Output of a DFT surrogate for real and hypothetical materials

ML-r²SCAN+rVV10 with HSE06 band edges gives tetragonal CuAlS2(101) grown on trigonal BaZnO2(10-10) an Ev(CuAlS2) - Ev(BaZnO2) of 1.40 eV.